Predictions of a model fitted to DFT:

ML-r2SCAN run on LaY3Ge3O12 in Pmma, no. 51 (remark: without LO-TO splitting) finished: top optical phonon = 829 cm-1
ML-r2SCAN run on Sr3RuO5 in P6_3/mmc, no. 194 (remark: without LO-TO splitting) finished: top optical phonon = 701 cm-1